According to ML-DFT-r2SCAN, Te4ZrP5 (space group I4/mmm) has an ε″ (interband, 0.75 eV) of 42.9.
According to ML-DFT-r2SCAN, Sr4Ca2Al3Pt (space group P4/mbm) has an ε″ (interband, 0.75 eV) of 34.2.
According to ML-r2SCAN+rVV10, BaNbZrSe3 (space group P2_1/m) has an ε″ (interband, 0.75 eV) of 11.0.
At the ML-DFT-r2SCAN level, SrHg4Ga3 (space group P4/mmm) shows an ε″ (interband, 0.75 eV) of 46.0.
According to ML-DFT-r2SCAN, YbTiMnCrPt3 (space group P4mm) has an ε″ (interband, 0.75 eV) of 41.4.
According to ML-DFT-r2SCAN, Sc3Rh4Ga4 (space group Immm) has an ε″ (interband, 0.75 eV) of 54.
According to ML-DFT-r2SCAN, Y5Pt2Au (space group I4/mcm) has an ε″ (interband, 0.75 eV) of 50.8.
According to ML-DFT-r2SCAN, Y15SbP2S15 (space group Cm) has an ε″ (interband, 0.75 eV) of 17.4.
According to ML-r2SCAN+U, Ba5Ni5Bi2Rh4O24 (space group P6_3mc) has an ε″ (interband, 0.75 eV) of 8.5.
At the ML-DFT-r2SCAN level, Mg5Pd4Ag (space group P4/mmm) shows an ε″ (interband, 0.75 eV) of 30.3.
According to ML-DFT-r2SCAN, Ca2VMg3 (space group P6_3/mmc) has an ε″ (interband, 0.75 eV) of 52.
At the ML-DFT-r2SCAN level, BaPtCuP2 (space group I-4m2) shows an ε″ (interband, 0.75 eV) of 18.4.
At the ML-DFT-r2SCAN level, ZrCoGa4 (space group Pmma) shows an ε″ (interband, 0.75 eV) of 34.0.
According to ML-DFT-r2SCAN, MoAg2Cu (space group P4/mmm) has an ε″ (interband, 0.75 eV) of 44.7.
According to ML-DFT-r2SCAN, Zr4Cu3As2P2S5 (space group P-31m) has an ε″ (interband, 0.75 eV) of 10.6.
According to ML-DFT-r2SCAN, NbRhPt (space group Cmcm) has an ε″ (interband, 0.75 eV) of 48.7.
At the ML-DFT-r2SCAN level, Gd2PtAl6Si4 (space group R-3m) shows an ε″ (interband, 0.75 eV) of 17.4.
At the ML-DFT-r2SCAN level, Ni2ZnAl9 (space group P4/mmm) shows an ε″ (interband, 0.75 eV) of 79.
According to ML-DFT-r2SCAN, Nb3C2Sb (space group P6_3/mmc) has an ε″ (interband, 0.75 eV) of 61.
According to ML-DFT-r2SCAN, YZr3Sc2GeRh4 (space group Cmcm) has an ε″ (interband, 0.75 eV) of 48.2.
According to ML-DFT-r2SCAN, Ca2LaCu2 (space group P4/mbm) has an ε″ (interband, 0.75 eV) of 48.1.
According to ML-DFT-r2SCAN, VPt5Rh2Au (space group Fddd) has an ε″ (interband, 0.75 eV) of 115.
According to ML-DFT-r2SCAN, Pt3Zn4Ga2 (space group C2/m) has an ε″ (interband, 0.75 eV) of 37.5.
According to ML-DFT-r2SCAN, Ho3SnGe (space group R-3) has an ε″ (interband, 0.75 eV) of 20.1.
According to ML-r2SCAN+rVV10, La4GeBiS2 (space group P2/m) has an ε″ (interband, 0.75 eV) of 2.97.
According to ML-DFT-r2SCAN, NbMg4Ag (space group P-62m) has an ε″ (interband, 0.75 eV) of 46.7.
According to ML-DFT-r2SCAN, Pd15Ge4Te (space group P-42m) has an ε″ (interband, 0.75 eV) of 44.0.
At the ML-DFT-r2SCAN level, ZnBi7As2Rh (space group P31m) shows an ε″ (interband, 0.75 eV) of 68.
According to ML-DFT-r2SCAN, Cr4CoIrSi2 (space group P-4m2) has an ε″ (interband, 0.75 eV) of 33.7.
At the ML-r2SCAN+rVV10 level, Sc5BiTe4 (space group C2/m) shows an ε″ (interband, 0.75 eV) of 7.1.
At the ML-DFT-r2SCAN level, SrY2Mg3 (space group P4/mmm) shows an ε″ (interband, 0.75 eV) of 34.2.
At the ML-r2SCAN+rVV10 level, Y8ZnGe3Te4 (space group R-3m) shows an ε″ (interband, 0.75 eV) of 18.2.